Machine-learning estimates for real and hypothetical materials (not calculations).

Compound  Functional  Remark  Equilibrium wetting angle θeq [degrees]
NiAl(110)/MoO2(100)  ML-r2SCAN+rVV10  this method failed a lab check  101
W(110) on MgWO4(−111) (wolframite structure)  ML-r2SCAN+rVV10  this method failed a lab check  125
Sb(0001) on Pd2Si(0001) (Fe2P structure)  ML-r2SCAN+rVV10  this method failed a lab check  1
Be(0001) on Mo2C(111) (ζ-Fe2N structure)  ML-r2SCAN+rVV10  this method failed a lab check  50
Cr(110)/LiNbO3(11−20)  ML-r2SCAN+rVV10  this method failed a lab check  109
Hf(0001)/CoSi(001)  ML-r2SCAN+rVV10  this method failed a lab check  14
Co(0001)/ZnWO4(010)  ML-r2SCAN+rVV10  this method failed a lab check  125
Pd(001)/IrSi(011)  ML-r2SCAN+rVV10  this method failed a lab check  34
Mo(110)/RuO2(101)  ML-r2SCAN+rVV10  this method failed a lab check  72
CuPd(110) on KBr(110) (rock salt structure)  ML-r2SCAN+rVV10  this method failed a lab check  133
Pd(001)/Sr2TiO4(001)  ML-r2SCAN+rVV10  this method failed a lab check  114
K(110)/Pt2Si(112)  ML-r2SCAN+rVV10  this method failed a lab check  0
In(101)/Nb2C(01−12)  ML-r2SCAN+rVV10  this method failed a lab check  0
Pd(001)/AlN(11−20)  ML-r2SCAN+rVV10  this method failed a lab check  83
Sb(0001) on TiO2(110) (rutile structure)  ML-r2SCAN+rVV10  this method failed a lab check  54
Ba(110) on LaInO3(100) (orthorhombic perovskite structure)  ML-r2SCAN+rVV10  this method failed a lab check  0